Machine-learning estimates, not calculations

We ran ML-estimated HSE06 on Nb on La's site next to interstitial C in hexagonal La2O3 (space group P-3m1) and found that its binding energy Eb (positive if bound) for neutral pair from neutral constituents is 2.26 eV.

We ran estimated HSE06 on a S–P defect pair (S_O–P_Ga) in monoclinic Ga2O3 and found that its binding energy Eb (positive if bound) for Fermi energy at the conduction band edge is 0.33 eV.

We ran ML-HSE06 on a vacancy–vacancy defect pair (V_O–V_Hf) in hafnon (HfSiO4) and found that its binding energy Eb (positive if bound) for Fermi energy at the valence band edge is 0.74 eV.

We ran ML-HSE06 on a H–Fe defect pair (H_i–Fe_Cd) in sphalerite-type CdTe and found that its binding energy Eb (positive if bound) for neutral pair from neutral constituents is 0.39 eV.

We ran ML-predicted HSE06 on a Nb–Hf defect pair (Nb_Ti–Hf_Ti) in rutile TiO2 (space group P4_2/mnm, tetragonal) and found that its binding energy Eb (positive if bound) for (Hf_Ti–Nb_Ti)^• from Hf_Ti^× + Nb_Ti^• is -0.04 eV.

When a F–Te defect pair (F_i–Te_P) in zinc blende GaP is calculated with ML-estimated HSE06, the binding energy Eb (positive if bound) for (Te_P–F_i)^× from Te_P^• + F_i′ is 0.55 eV.

When a Ni–Ga defect pair (Ni_i–Ga_Si) in 4H-SiC is calculated with ML-predicted HSE06, the binding energy Eb (positive if bound) for (Ga_Si–Ni_i)′ from Ga_Si′ + Ni_i^× is 0.22 eV.

We ran surrogate HSE06 on a N–Lu defect pair (N_i–Lu_Al) in wurtzite AlN and found that its binding energy Eb (positive if bound) for (Lu_Al–N_i)^•• from Lu_Al^× + N_i^•• is 0.21 eV.

When a Mn–Co defect pair (Mn_i–Co_i) in alpha-Al2O3 is calculated with ML-HSE06, the binding energy Eb (positive if bound) for (Co_i–Mn_i)^× from Co_i^× + Mn_i^× is 1.1 eV.

When a Zr–In defect pair (Zr_Ga–In_Ga) in zinc blende GaAs is calculated with surrogate HSE06, the binding energy Eb (positive if bound) for neutral pair from neutral constituents is 0 eV.

When a Si–Li defect pair (Si_Se–Li_Zn) in zinc blende ZnSe is calculated with surrogate HSE06, the binding energy Eb (positive if bound) for neutral pair from neutral constituents is 0.45 eV.

When a P–In defect pair (P_Hf–In_Hf) in monoclinic HfO2 (space group P2_1/c, monoclinic) is calculated with ML-predicted HSE06, the binding energy Eb (positive if bound) for neutral pair from neutral constituents is 4.17 eV.

We ran estimated HSE06 on a Ta–S defect pair (Ta_Hf–S_O) in HfZrO4 (hafnium zirconium oxide) (space group Pc, monoclinic) (an ordered alloy) and found that its binding energy Eb (positive if bound) for (S_O–Ta_Hf)^• from S_O^× + Ta_Hf^• is 0.32 eV.

We ran surrogate HSE06 on a Ru–P defect pair (Ru_Ge–P_Ge) in zinc blende SiGe (an ordered alloy) and found that its binding energy Eb (positive if bound) for neutral pair from neutral constituents is 0.44 eV.

We ran estimated HSE06 on interstitial Cu next to interstitial vanadium (V, which isn't a vacancy) in cubic Sc2O3 (space group Ia-3) and found that its binding energy Eb (positive if bound) for (Cu_i–vanadium_i)^••••• from Cu_i^•• + vanadium_i^••• is -1.17 eV.

When a Cl–C defect pair (Cl_N–C_N) in hexagonal GaN is calculated with ML-predicted HSE06, the binding energy Eb (positive if bound) for (C_N–Cl_N)^• from C_N′ + Cl_N^•• is 1 eV.

We ran ML-predicted HSE06 on a Hf–Ca defect pair (Hf_Si–Ca_Si) in β-Si3N4 and found that its binding energy Eb (positive if bound) for neutral pair from neutral constituents is 0.58 eV.

When Cd on W's site next to Ta on W's site in 2H-WSe2 (space group P63/mmc) is calculated with ML-predicted HSE06, the binding energy Eb (positive if bound) for neutral pair from neutral constituents is 0.43 eV.

We ran surrogate HSE06 on a vacancy of Si next to interstitial C in alpha-quartz SiO2 (space group P3221) and found that its binding energy Eb (positive if bound) for neutral pair from neutral constituents is 6.48 eV.

When a Cr–Si defect pair (Cr_i–Si_C) in cubic diamond (C) is calculated with ML-estimated HSE06, the binding energy Eb (positive if bound) for (Si_C–Cr_i)^•• from Si_C^× + Cr_i^•• is 0.48 eV.

When Be on La's site next to a vacancy of O in rhombohedral LaAlO3 (space group R-3c) is calculated with ML-HSE06, the binding energy Eb (positive if bound) for neutral pair from neutral constituents is 3.77 eV.

When a Ca–C defect pair (Ca_Al–C_As) in zinc blende AlAs is calculated with ML-estimated HSE06, the binding energy Eb (positive if bound) for (C_As–Ca_Al)^× from C_As′ + Ca_Al^• is 0.68 eV.

We ran surrogate HSE06 on a C–C defect pair (C_F–C_F) in fluorite CaF2 and found that its binding energy Eb (positive if bound) for (C_F–C_F)′′ from C_F′ + C_F′ is 2.19 eV.

When a Cr–C defect pair (Cr_i–C_O) in baddeleyite (ZrO2) is calculated with ML-predicted HSE06, the binding energy Eb (positive if bound) for (C_O–Cr_i)^•••••••• from C_O^•••••• + Cr_i^•• is -1.45 eV.

We ran estimated HSE06 on boron substituting for zinc neighboring nitrogen substituting for oxygen in B4 ZnO and found that its binding energy Eb (positive if bound) for Fermi energy at mid-gap is 0.97 eV.

We ran estimated HSE06 on O on S's site next to a vacancy of Zn in zinc-blende ZnS (space group F-43m) and found that its binding energy Eb (positive if bound) for (O_S–V_Zn)^•• from O_S^• + V_Zn^• is 0.92 eV.

When a pair made of a vanadium interstitial defect and Mg incorporated on the In sublattice in zinc blende InP (space group F-43m, cubic) is calculated with ML-estimated HSE06, the binding energy Eb (positive if bound) for (Mg_In–vanadium_i)^× from Mg_In′ + vanadium_i^• is 0.6 eV.

We ran ML-estimated HSE06 on a F–Ca defect pair (F_i–Ca_Y) in cubic Y2O3 and found that its binding energy Eb (positive if bound) for neutral pair from neutral constituents is 0.97 eV.

When a C–As defect pair (C_Te–As_Te) in ZnTe (zinc telluride) (space group F-43m, cubic) is calculated with estimated HSE06, the binding energy Eb (positive if bound) for Fermi energy at mid-gap is -0.43 eV.

When Au on Si's site next to O on Si's site in diamond cubic Si (space group Fd-3m) is calculated with estimated HSE06, the binding energy Eb (positive if bound) for Fermi energy at mid-gap is 2.07 eV.

We ran estimated HSE06 on a S–C defect pair (S_O–C_O) in sinoite (Si2N2O) and found that its binding energy Eb (positive if bound) for (C_O–S_O)^• from C_O^• + S_O^× is 0.99 eV.

When Na on In's site next to interstitial F in InGaZnO4 (space group P2/m) (an ordered alloy) is calculated with ML-predicted HSE06, the binding energy Eb (positive if bound) for neutral pair from neutral constituents is 1.69 eV.